Machine-learning estimates, not calculations

Be (10-10) (P6_3/mmc)/Cu (111) (Fm-3m) by estimated r2SCAN+rVV10 → ideal work of separation 3.52 J/m^2
TiRe (111) (Pm-3m)/Ti5Si3 (0001) (P6_3/mcm) by estimated r2SCAN+rVV10 → ideal work of separation 5.83 J/m^2
P6/mmm LaZn5(11-21) on R-3m Ba2NF(01-12) by estimated r2SCAN+rVV10 (remark: this method failed a lab check: work of separation) → ideal work of separation 0.67 J/m^2
CaO (100) (Fm-3m)/SrZnF4 (101) (I4_1/a) by estimated r2SCAN+rVV10 → ideal work of separation 1.01 J/m^2
RuAl (110)/In2O3 (01−12) (corundum type) stack by estimated r2SCAN+rVV10 (remark: this method failed a lab check: a work of adhesion's change between two substrates) → ideal work of separation 2.24 J/m^2
I4/mmm Gd2BiO2(001) on I4/mcm Pt3Ge(101) by estimated r2SCAN+rVV10 → ideal work of separation 3.09 J/m^2
ZrB12 (111) (Fm-3m)/MgAu (111) (Pm-3m) by estimated r2SCAN+rVV10 → ideal work of separation 2.64 J/m^2
Fddd TiGe2(010) on P63/mmc K3Sb(0001) by estimated r2SCAN+rVV10 (remark: this method failed a lab check: work of separation) → ideal work of separation 0.56 J/m^2
Nb (111) (Im-3m)/CdS (110) (F-43m) by estimated r2SCAN+rVV10 (remark: this method failed a lab check: work of separation) → ideal work of separation 2.33 J/m^2
Mo (110)/Ti-terminated 312 MAX-type Ti3SiC2 (0001) stack by estimated r2SCAN+rVV10 (remark: this method has passed no lab check, and failed one on pairs that react) → ideal work of separation 4.9 J/m^2
Fe4N (100) (Pm-3m)/CaHBr (001) (P4/nmm) by estimated r2SCAN+rVV10 (remark: this method failed a lab check: work of separation) → ideal work of separation 0.43 J/m^2
Pt(001) on NaTaO3(010) (orthorhombic perovskite structure) by estimated r2SCAN+rVV10 (remark: this method failed a lab check: a work of adhesion's change between two substrates) → ideal work of separation 0.98 J/m^2
F-43m BeS(110) on P42/mnm MgF2(100) by estimated r2SCAN+rVV10 → ideal work of separation 0.44 J/m^2
ThSe2 (100) (Pnma)/AgLaOS (001) (P4/nmm) by estimated r2SCAN+rVV10 → ideal work of separation 0.77 J/m^2
AuSn4 (001) (Ccce)/Hf3Si2 (100) (P4/mbm) by estimated r2SCAN+rVV10 → ideal work of separation 2.55 J/m^2
Ta (110)/C49-type ZrSi2 (001) stack by estimated r2SCAN+rVV10 (remark: this method has passed no lab check, and failed one on pairs that react) → ideal work of separation 3.74 J/m^2
HfRu (110) (Pm-3m)/MnAs (10-11) (P6_3/mmc) by estimated r2SCAN+rVV10 → ideal work of separation 3.05 J/m^2
ZnS (111)B (F-43m)/Sb2Te2Se (0001) (R-3m) by estimated r2SCAN+rVV10 → ideal work of separation 0.36 J/m^2
Fm-3m Rh(100) on Pm-3m MgAg(100) by estimated r2SCAN+rVV10 → ideal work of separation 3.45 J/m^2
Pm-3m MgPd(110) on Pbcn W2C(101) by estimated r2SCAN+rVV10 → ideal work of separation 3.1 J/m^2
Cmcm NiB(010) on Im-3m Mo(110) by estimated r2SCAN+rVV10 → ideal work of separation 4.43 J/m^2
Ti3O (0001) (P-31c)/RuTe2 (111) (Pa-3) by estimated r2SCAN+rVV10 (remark: this method failed a lab check: work of separation) → ideal work of separation 3.47 J/m^2
RuAl2 (111) (Fddd)/HfO2 (11-1) (P2_1/c) by estimated r2SCAN+rVV10 → ideal work of separation 1.75 J/m^2
YSi2 (001) (I4_1/amd)/ZrTe3 (001) (P2_1/m) by estimated r2SCAN+rVV10 → ideal work of separation 0.54 J/m^2
Tm (10-11) (P6_3/mmc)/Ni3Sn4 (100) (C2/m) by estimated r2SCAN+rVV10 → ideal work of separation 3.38 J/m^2
Fm-3m Rb2O(100) on P42/mnm MgTa2O6(100) by estimated r2SCAN+rVV10 → ideal work of separation 0.57 J/m^2
YB2 (10-11) (P6/mmm)/Rb2O (110) (Fm-3m) by estimated r2SCAN+rVV10 (remark: this method failed a lab check: work of separation) → ideal work of separation 1.44 J/m^2
K2PtCl6 (100) (Fm-3m)/Ba2ZrS4 (001) (I4/mmm) by estimated r2SCAN+rVV10 → ideal work of separation 0.31 J/m^2
ZrRu (100) (Pm-3m)/SrZrO3 (010) (Pnma) by estimated r2SCAN+rVV10 (remark: this method failed a lab check: work of separation) → ideal work of separation 1.95 J/m^2
MoC (11-20) (P-6m2)/BaMoO3 (111) (Pm-3m) by estimated r2SCAN+rVV10 → ideal work of separation 3.94 J/m^2
MoS2 (0001) (P6_3/mmc)/AlInP2 (112) (P-4m2) [zincblende (110)] by estimated r2SCAN+rVV10 → ideal work of separation 0.26 J/m^2
PdGe (011) (Pnma)/NaInSe2 (01-12) (R-3m) by estimated r2SCAN+rVV10 (remark: this method failed a lab check: work of separation) → ideal work of separation 0.57 J/m^2